At the ML-r2SCAN on a learned potential's paths level, Mn migration by the interstitial mechanism in ScMnRhSi [F-43m] (path: the easiest) shows a migration barrier of 0.43 eV. At the ML-HSE level, Mg3Ni3Se8 [#166] shows a predicted band gap of 0.00 eV. At the ML model of the study of adsorption in HSE06 (starting from r2SCAN's structures) level, the titanium monoboride(1 1 1) surface [#63] shows an adsorption energy of H by HSE06 of -1.10 eV. According to ML-r²SCAN, Tl5PS4F2 [Amm2] has a static dielectric constant of 24.3. At the ML-r2SCAN+rVV10 with HSE06 band edges level, F-43m InSb(110) on I4/mcm SrS2(001) shows a valence offset (film less substrate) of 0.54 eV. According to ML-r²SCAN, the K4P2C6·4H2O(1 1 -1) surface [#9] has a surface energy of 0.17 J/m². According to ML-r2SCAN+rVV10, CsNaLiSb [P21/m] (temperature: 300) has a mean lattice thermal conductivity with one isotope of each element at 300 K by the Boltzmann equation in r2SCAN of 0.98 W/(m K). At the ML-r²SCAN level, Ni2Ga3 [P-3m1] (remark: without LO-TO splitting) shows a highest zone-center phonon of 265 cm⁻¹. According to ML-r2SCAN+rVV10, Ni5Te4AsP [P-1] has a shear modulus of 31.7 GPa. At the ML-HSE level, Ca6Ac2O9 [#162] shows a predicted band gap of 4.67 eV. At the ML-r²SCAN level, Y2Zn3Ga2 [#12] shows a plasma frequency of 4.28 eV. According to ML-r²SCAN, the GdIn3O6(0 0 1) surface [#19] (from the bulk band edges) has an ionization energy of 6.62 eV. According to ML-r2SCAN+rVV10, a-Hf–Al–Si–O (19 at.% Hf, 11.3 at.% Al, 4.9 at.% Si and 64.8 at.% O) (remark: a learned potential made the glass) has a formation energy of -3.46 eV/atom. At the ML-r²SCAN level, Mg2Ir2B [#64] shows a phonon-limited resistivity at 300 K of 11.4 μΩ cm. At the ML model of a learned potential level, a-GeTeS (atomic ratio Ge:Te:S = 21:69:10) shows a density of 5.09 g/cm³. According to ML-r2SCAN+rVV10, monolayer GaSe/HfSiS has a unrelaxed work of separation of 0.27 J/m². At the ML-r²SCAN level, Cs3OBr [#221] (at 300 K) shows an isotopically pure lattice thermal conductivity of 0.60 W/(m K). According to ML-r²SCAN, Fe3Ir on amorphous Al2O3 (remark: a learned potential made the glass; this method failed a lab check) has an effective work function of 4.57 eV. According to ML-r2SCAN with hybrid band edges, SiGe with a Hf2Sc2O7 overlayer (remark: a learned potential made the glass; this method failed a lab check) has an electron barrier of 2.05 eV. At the ML-r2SCAN with hybrid band edges level, monolayer WS2 with an Y0.6Er0.4O1.5 overlayer (remark: a learned potential made the glass; this method failed a lab check; 4f levels left out) shows an electron barrier of 3.07 eV. At the ML-RPBE level, the VFe2Ni(3 3 1) surface [#216] shows an adsorption energy of C by RPBE of 1.15 eV. At the ML-r2SCAN on a learned potential's paths level, vacancy-mediated silicon self-diffusion in GdY3Si2 [#165] (path: the easiest) shows a migration barrier of 1.77 eV. At the ML-r2SCAN, with HSE06's ε∞ level, GdYO3 [#185] shows a static dielectric constant of 13.9. At the ML-r²SCAN level, a neutral V_Sn center in Sr2InSn4 [#11] (Sn-rich) shows a formation energy of 0.38 eV. According to ML-r2SCAN+rVV10 with HSE06 band edges, the tetragonal Rb2HgO2(001)/orthorhombic SrCaSn(100) interface has a valence offset (film less substrate) of -3.21 eV. According to ML-r2SCAN+rVV10, YNbPd2Se5 [F222] has a bulk modulus of 55 GPa. At the ML-r2SCAN+rVV10 with HSE06 band edges level, rhombohedral Sb(0001) deposited on tetragonal Ca4As2O(001) (remark: this method failed a lab check) shows an electron barrier of 1.25 eV. At the ML-r2SCAN+rVV10 level, Cd3SnGe12O16 [#194] shows a hole mass of 1.92 m_e. According to ML-HSE, a W_i center in barium tungstate [#88] (remark: further charges may be stable) has a transition level above valence band (+1/0) of 4.26 eV. According to ML-RPBE, the lithium metathiogermanate(0 1 0) surface [#9] has an adsorption energy of H by RPBE of 0.37 eV. According to ML-r2SCAN+rVV10 with HSE06 band edges, I4/mmm RbAgO(110) on F-43m AlAs(110) has a valence offset (film less substrate) of 0.13 eV. At the ML-r2SCAN+D3 level, a-GaAlS (atomic ratio Ga:Al:S = 52:11:37) (remark: a learned potential made the glass) shows a formation energy of -0.63 eV/atom.